According to ML-r2SCAN, monoclinic Ni3BiSi2(1 3 1) (#12) has a F adsorption energy (r2SCAN) of -1.07 eV. At the ML-RPBE level, the (102) surface of Ta3Mo2Bi2 (I4/mmm) shows a H adsorption energy (RPBE) of -0.60 eV.